Calculated results with some random noise added

approximate DFT-HSE06 run on orthorhombic HfO2 in Pca21, O_i-Si_Hf pair finished: (+/2+) defect level above the top of the valence band = 1.79 eV